Formula & Space group & Case & Theory & Remark & Result \\
\hline
K4Y4USe8S2 & R3m & K on Y's site, in the growth that favours it most & ML-r²SCAN+rVV10 with HSE06 band edges & further charges may be stable & ΔH$_f$ (E$_F$ = E$_{VBM}$ + E$_g$/2) 0.92 eV \\
Zn$_3$TeS$_2$ & Cc, No. 9 & Rh substitutional on Zn & an ML model of the study of a defect (r²SCAN, against HSE06's band edges) & further charges may be stable & ΔH$_f$ of the defect at E$_F$ = E$_{VBM}$ + E$_g$/2 in its most favorable growth limit 1.66 eV \\
Ba$_2$Nb$_2$O$_7$ & Cmc2$_1$, No. 36 & interstitial Rh atom, at the defect's most favorable μ limit & ML-r²SCAN with HSE06 band edges & further charges may be stable & ΔH$_f$ (E$_F$ = E$_{VBM}$ + E$_g$/2) 0.95 eV \\
Tb$_2$DyCl$_3$F$_6$ & Cmcm, No. 63 & interstitial H atom & an ML model of the study of a defect (r²SCAN, against HSE06's band edges) & further charges may be stable & ΔH$_f$ of the defect at E$_F$ = E$_{VBM}$ + E$_g$/2 in its most favorable growth limit 2.08 eV \\
beryllium silicon nitride & Pna2$_1$, No. 33 & Li substitutional on Be, at the defect's most favorable μ limit & ML-r²SCAN with HSE06 band edges & further charges may be stable & ΔH$_f$ (E$_F$ = E$_{VBM}$ + E$_g$/2) 0.59 eV \\
Na2GaAlS4 & I-4 & interstitial H, in the growth that favours it most & ML-r²SCAN+rVV10 with HSE06 band edges & further charges may be stable & ΔH$_f$ (E$_F$ = E$_{VBM}$ + E$_g$/2) 1.74 eV \\
Pm$_3$BiO$_3$ & C2/m, No. 12 & C substitutional on Bi, at the defect's most favorable μ limit & ML-r²SCAN with HSE06 band edges & further charges may be stable & ΔH$_f$ (E$_F$ = E$_{VBM}$ + E$_g$/2) 1.01 eV \\
ordered Mg$_{0.5}$Cd$_{0.5}$GeAs$_2$ & I$\bar{4}$, No. 82 & interstitial Cl atom & an ML model of the study of a defect (r²SCAN+rVV10, against HSE06's band edges) & further charges may be stable & ΔH$_f$ of the defect at E$_F$ = E$_{VBM}$ + E$_g$/2 in its most favorable growth limit 3.03 eV \\
silver aluminium selenide & R$\bar{3}$m, No. 166 & Se-on-Al antisite, at the defect's most favorable μ limit & ML-r²SCAN with HSE06 band edges & further charges may be stable & ΔH$_f$ (E$_F$ = E$_{VBM}$ + E$_g$/2) 1.50 eV \\
EuCrO$_4$F & P2$_1$/c, No. 14 & Cr-on-Eu antisite, at the defect's most favorable μ limit & ML-r²SCAN with HSE06 band edges & further charges may be stable & ΔH$_f$ (E$_F$ = E$_{VBM}$ + E$_g$/2) 2.34 eV \\
zirconium diiodide & P2$_1$/m, No. 11 & interstitial Li atom, at the defect's most favorable μ limit & ML-r²SCAN+rVV10 with HSE06 band edges & further charges may be stable & ΔH$_f$ (E$_F$ = E$_{VBM}$ + E$_g$/2) 0.40 eV \\
Ru2Si3 & Pbcn & Al on Si's site, in the growth that favours it most & ML-r²SCAN with HSE06 band edges & further charges may be stable & ΔH$_f$ (E$_F$ = E$_{VBM}$ + E$_g$/2) 0.18 eV \\